Estimates, from a fitted model

Columns: ML-estimated electron effective mass [m0]; ML-estimated thermal conductivity [W/(m K)]
Cu0.92Cd0.23In1.7Sn0.15O4 = 1.13 3.6
Hg4Ga2CdTe4Se4 = 0.083 0.55
Y2ZnSe4 = 0.282 2.1
AsI = 0.330 1.2
In2Te0.45Se2.55 = 0.175 1.0
Pr3S2NO = 0.84 2.0
NaSr4Ta3O12 = 0.95 1.8
Zn0.5Mg0.5Te = 0.165 4.4
TiCdAs2 = 0.53 4.0
KTa0.8P0.2O3 = 0.82 2.4
BaSr5Ge3 = 0.227 0.72
Ca0.2875Cd0.8625In1.7Sn0.15O4 = 0.234 3.3
Bi2Eu2Ba2Sb8S19 = 0.74 0.59
Cs3InSb2 = 0.447 0.60
Cr2ZnSc6Se4S9 = 1.15 1.7